Approximate values: calculated results with some random noise added.

The approximate r²SCAN prediction for the migration barrier (within the (0 0 1) plane) of interstitial boron diffusion in rhombohedral YOF (R-3m, #166, charge state -1) (remark: At the lowest form the closed shell isn't the lowest electronic state) is 0.73 eV.
If approximate HSE06 is used for migration of the S_{O}–V_{O} pair in θ-Al2O3 (C2/m, #12, charge state +2), the resulting migration barrier (along [0 1 0]) is about 2.4 eV.
Approximate r²SCAN predicts the migration barrier (in all three dimensions) for interstitial chromium diffusion in ordered zinc-blende Si0.5Ge0.5 (F-43m, #216, charge state +1, unpaired electrons: 5) to be 0.6 eV.
Property: migration barrier (in all three dimensions); system: interstitial manganese diffusion in GaSb (charge state +1, unpaired electrons: 4); approximate r²SCAN value: 0.0 eV.
[approximate r²SCAN] The migration barrier (in all three dimensions) for interstitial antimony diffusion in GaP (charge state +1) is about 1.2 eV.
In the case of interstitial cobalt diffusion in hexagonal BN (P6_3/mmc, #194, charge state +1, unpaired electrons: 2), the migration barrier (within the (0 0 1) plane) from approximate r²SCAN is about 0.48 eV.
With the approximate r²SCAN functional, the migration barrier (along [1 0 1]) for Cr migration by the interstitial mechanism in ZrO2 (P21/c, monoclinic, charge +3, unpaired electrons: 3) works out to about 2.82 eV.
Checked the approximate HSE06 migration barrier (in all three dimensions) for interstitial silicon diffusion in tetragonal SrTiO3 (I4/mcm, #140, charge state +4) and got 1.6 eV.
Estimated migration barrier (along [0 0 1]) for interstitial palladium diffusion in α-quartz SiO2 (P3_221, #154, charge state 0) (approximate r²SCAN): 0.29 eV.
Turning to migration of the Cu_{Nb}–V_{Nb} pair in Nb, the approximate r²SCAN migration barrier (in all three dimensions) amounts to about 0.8 eV.
According to approximate r²SCAN, the migration barrier (along [0 0 1]) for Ta migration by the interstitial mechanism in Ga2O3 (C2/m, β-phase, charge +3) (remark: In r2SCAN a form with the displaced host atom further from the guest, or the host further rearranged, lies up to 0.5 eV below the lowest compact form) equals 1.0 eV.
For migration of the Sn_{Si}–V_{Si} pair in Si (charge state 0) (remark: In r2SCAN, at the lowest form, the triplet lies only +0.04 eV from the closed shell before it relaxes, and it has a path only in the smaller cell), the approximate HSE06 migration barrier (in all three dimensions) is about 1.9 eV.
The migration barrier (in all three dimensions) obtained with approximate r²SCAN for interstitial tin diffusion in GaP (charge state 0) is 1.1 eV.
